Estimates for ideal, clean interfaces

At the ML-r2SCAN+rVV10 level, Ca2Ge(001) with a TaSb2(20-1) overlayer (remark: this method failed a lab check: work of separation) shows a work per unit area to separate the interface into two free surfaces of 1.33 J/m^2.
According to ML-r2SCAN+rVV10, AlInN2(100) [wurtzite (11-20)] with an Ac(110) overlayer (remark: this method failed a lab check: work of separation) has a work per unit area to separate the interface into two free surfaces of 2.34 J/m^2.
According to ML-r2SCAN+rVV10, Pr2O2S(0001) with a GdTaO4(010) overlayer has a work per unit area to separate the interface into two free surfaces of 1.29 J/m^2.
At the ML-r2SCAN+rVV10 level, NiCl2(0001) with a Rb2S(111) overlayer shows a work per unit area to separate the interface into two free surfaces of 0.24 J/m^2.
At the ML-r2SCAN+rVV10 level, Ba2Nb5O9(001) with a PdAs2(110) overlayer shows a work per unit area to separate the interface into two free surfaces of 1.16 J/m^2.
At the ML-r2SCAN+rVV10 level, Pm-3m TbMg(100) on P4/mmm TlAlF4(001) (remark: this method failed a lab check: work of separation) shows a work per unit area to separate the interface into two free surfaces of 1.53 J/m^2.
According to ML-r2SCAN+rVV10, KMgF3(100) with a ZrAl3(001) overlayer (remark: this method failed a lab check: work of separation) has a work per unit area to separate the interface into two free surfaces of 0.67 J/m^2.
At the ML-r2SCAN+rVV10 level, Pnma Co2Si(101) on Fm-3m Co(110) shows a work per unit area to separate the interface into two free surfaces of 4.5 J/m^2.
At the ML-r2SCAN+rVV10 level, Pt(110) with a Cu15Si4(110) overlayer shows a work per unit area to separate the interface into two free surfaces of 4.48 J/m^2.
At the ML-r2SCAN+rVV10 level, Ti2Se(010) with a Pt2Te3(0001) overlayer shows a work per unit area to separate the interface into two free surfaces of 1.52 J/m^2.
According to ML-r2SCAN+rVV10, CoGa(110) with a CuAl(001) overlayer has a work per unit area to separate the interface into two free surfaces of 2.92 J/m^2.
According to ML-r2SCAN+rVV10, Y2BiO2(101) with a MgPd(100) overlayer has a work per unit area to separate the interface into two free surfaces of 1.64 J/m^2.
At the ML-r2SCAN+rVV10 level, Fm-3m NiSi2(110) on P42/mnm GeO2(100) (remark: this method failed a lab check: work of separation) shows a work per unit area to separate the interface into two free surfaces of 0.7 J/m^2.
At the ML-r2SCAN+rVV10 level, P63/mmc Ti2AlN(10-10) on Ibam V6Si5(011) shows a work per unit area to separate the interface into two free surfaces of 2.36 J/m^2.
According to ML-r2SCAN+rVV10, a Zn(0001) coating on HfGeO4(112) (remark: this method failed a lab check: a work of adhesion's change between two substrates) has a reversible work per unit area to separate the interface into two free surfaces of 1.08 J/m^2.
According to ML-r2SCAN+rVV10, NiGe(001) with an Ag(100) overlayer has a work per unit area to separate the interface into two free surfaces of 2.06 J/m^2.